Machine-learning estimates, not calculations

* 3C-SiC [F-43m, No. 216], tantalum hopping between interstitial positions, q = +2: surrogate r²SCAN migration barrier 1.9 eV
* wurtzite GaN [P63mc], Cl on N's site next to P on Ga's site: ML-predicted HSE E_b for Cl_N[2+] + P_Ga[0] ⇌ (Cl_N-P_Ga)[2+] (positive means attraction) 1.23 eV
* zinc-blende InP, cadmium–tantalum complex (CdIn–TaIn): ML-predicted HSE (remark: shallow levels aren't counted) (0/+) level relative to the valence band maximum 1.26 eV
* alpha-quartz SiO2 [P3_221, No. 154], iron–hydrogen complex (Fe_i–H_i): ML-HSE E_b for Fe_i[0] + H_i[-] ⇌ (Fe_i-H_i)[-] (positive means attraction) 0.55 eV
* diamond (C), boron–chromium complex (B_C–Cr_i): surrogate HSE (remark: shallow levels aren't counted) (-/0) level relative to the valence band maximum 5.04 eV
* diamond cubic Si, hydrogen–nickel complex (H_i–Ni_i): ML-HSE E_b for neutral pair from neutral constituents (positive means attraction) 0.45 eV
* β-Si3N4, vacancy–vacancy complex (VN–VN): ML-predicted HSE E_b for V_N[2-] + V_N[2-] ⇌ (V_N-V_N)[4-] (positive means attraction) -0.06 eV
* ZnS [F-43m], Se migration by the interstitial mechanism, zinc-blende, charge 0: surrogate HSE migration barrier 0.82 eV
* zinc-blende Si0.5Ge0.5, carbon–sulfur complex (CGe–SSi), atomically ordered alloy: surrogate HSE (remark: shallow levels aren't counted) (0/+) level relative to the valence band maximum 0.42 eV
* ordered Hf0.5Zr0.5O2 [Pc, No. 7], aluminum–iron complex (AlHf–FeHf), atomically ordered alloy: estimated HSE E_b for Al_Hf[0] + Fe_Hf[0] ⇌ (Al_Hf-Fe_Hf)[0] (positive means attraction) 0.53 eV
* Y3Al5O12 [Ia-3d], Te migration by the vacancy mechanism, garnet, on O's site, paired with a vacancy of O, charge +2: surrogate r²SCAN migration barrier 2.53 eV
* bixbyite Y2O3 [Ia-3, No. 206], chlorine hopping between interstitial positions, q = -1: ML-predicted r²SCAN migration barrier 1.57 eV
* h-BN [P6_3/mmc, No. 194], gallium–gallium complex (GaB–GaN): ML-HSE (remark: shallow levels aren't counted) (-/0) level relative to the valence band maximum 3.85 eV
* InGaZnO4 [P2/m, No. 10], oxygen–zirconium complex (OIn–ZrZn), atomically ordered alloy: ML-HSE (remark: shallow levels aren't counted) (2+/3+) level relative to the valence band maximum 1.31 eV
* zinc-blende ZnSe, indium–molybdenum complex (InZn–MoZn): ML-estimated HSE (remark: shallow levels aren't counted) (+/2+) level relative to the valence band maximum 0.97 eV
* rutile TiO2 [P42/mnm], Zn on Ti's site next to a vacancy of Ti: estimated HSE E_b for Zn_Ti[2-] + V_Ti[4-] ⇌ (Zn_Ti-V_Ti)[6-] (positive means attraction) -0.42 eV
* In2O3 [Ia-3], H migration by the interstitial mechanism, bixbyite, charge +1: surrogate HSE migration barrier 0.99 eV
* monoclinic ZrO2 [P21/c], As on Zr's site next to interstitial Zr: surrogate HSE (remark: shallow levels aren't counted) (3+/5+) level's depth below the conduction band minimum 3.24 eV
* zinc-blende GaP [F-43m], Te on P's site next to interstitial Li: surrogate HSE E_b for Te_P[+] + Li_i[+] + 2 e⁻ ⇌ (Te_P-Li_i)[0] (positive means attraction) -0.2 eV
* β-Ga2O3, silicon–zinc complex (SiO–ZnGa): estimated HSE (remark: shallow levels aren't counted) (3+/5+) level relative to the valence band maximum 1.78 eV
* zircon-type HfSiO4, aluminum–chlorine complex (AlSi–ClO): ML-predicted HSE E_b for Al_Si[+] + Cl_O[+] ⇌ (Al_Si-Cl_O)[2+] (positive means attraction) 1.05 eV
* baddeleyite-type HfO2, magnesium–oxygen complex (Mg_Hf–O_i): ML-HSE E_b for Mg_Hf[0] + O_i[0] ⇌ (Mg_Hf-O_i)[0] (positive means attraction) 1.41 eV
* AlN [P63mc], P migration by the vacancy mechanism, wurtzite, on N's site, paired with a vacancy of N, charge -1: ML-predicted r²SCAN migration barrier 4.91 eV
* diamond-cubic Ge, vacancy–nitrogen complex (V_Ge–N_i): ML-HSE E_b for V_Ge[-] + N_i[+] ⇌ (V_Ge-N_i)[0] (positive means attraction) 2.21 eV